Properties predicted by machine learning for materials that may not exist (not simulated directly):

Within ML-r2SCAN+rVV10, monoclinic Sm2Mn2O7 (P21) (remark: 4f moments left out) is found to have a magnetisation of 0.43 T.